Machine-learning estimates, not calculations

Calculations on Fm-3m PrH2(110) on Amm2 BaTiO3(100) with ML-estimated r²SCAN+rVV10 (remark: this method failed a lab check: work of separation) yield an interface separation energy of 1.75 J/m².